Ge2VSe3 (P2_1/m, monoclinic) by ML-r2SCAN+rVV10 -> largest spin moment within a sphere 1.78 μB
BaFe2Ge4W3 (Cmcm, orthorhombic) by ML-r2SCAN -> largest spin moment within a sphere 2.28 μB
GeFeSb (P-62m, hexagonal) by ML-r2SCAN -> largest spin moment within a sphere 2.22 μB
La2NiPdO6 (P2_1/c, monoclinic) by ML-r2SCAN+U -> largest spin moment within a sphere 1.66 μB
Mg2CoSbO6 (P2_1/c, monoclinic) by ML-r2SCAN+U -> largest spin moment within a sphere 2.95 μB
Ba2V15Ga3Ru3O40 (P-1, triclinic) by ML-r2SCAN+U -> largest spin moment within a sphere 1.26 μB
Ca2Ta6AlVCr3O23 (P3m1, trigonal) by ML-r2SCAN+U -> largest spin moment within a sphere 2.45 μB
La2Mg3Co2 (C2/m) by ML-r2SCAN -> largest spin moment within a sphere 1.54 μB
MnGa2Br4Cl4 (C2/m, monoclinic) by ML-r2SCAN+U+rVV10 -> largest spin moment within a sphere 4.50 μB
YIrAl11 (R-3m, rhombohedral) by ML-r2SCAN -> largest spin moment within a sphere 0.33 μB
Ba4Mn4Cr2As4N5 (P-3, trigonal) by ML-r2SCAN -> largest spin moment within a sphere 3.35 μB
MgTiRu2 (Fmm2, orthorhombic) by ML-r2SCAN -> largest spin moment within a sphere 0.48 μB
Ni4TiTe4 (Im-3, cubic) by ML-r2SCAN -> largest spin moment within a sphere 0.44 μB
FeSeF6 (Immm, orthorhombic) by ML-r2SCAN+U -> largest spin moment within a sphere 3.52 μB
V2Ni3Cu (Cmmm, orthorhombic) by ML-r2SCAN -> largest spin moment within a sphere 0.94 μB
HfRuC3 (Cmcm) by ML-r2SCAN -> largest spin moment within a sphere 0.32 μB
TaMn3 (P6_3/mmc, hexagonal) by ML-r2SCAN -> largest spin moment within a sphere 3.17 μB
FeAl2GeO6 (C2/c, monoclinic) by ML-r2SCAN+U -> largest spin moment within a sphere 3.49 μB
Cu2As3PO12 (P2_1/m, monoclinic) by ML-r2SCAN -> largest spin moment within a sphere 0.70 μB
Sr9Sc6Ir6O31 (P3m1) by ML-r2SCAN -> largest spin moment within a sphere 0.60 μB
Eu2Cu2FeAlO7 (Ima2) by ML-r2SCAN+U -> largest spin moment within a sphere 6.26 μB
Y2CrFeSi2C (Cm) by ML-r2SCAN -> largest spin moment within a sphere 1.55 μB
YCrSn11 (C2/m, monoclinic) by ML-r2SCAN -> largest spin moment within a sphere 3.30 μB
Ti2Co3Ir4Au (P2_1, monoclinic) by ML-r2SCAN -> largest spin moment within a sphere 1.90 μB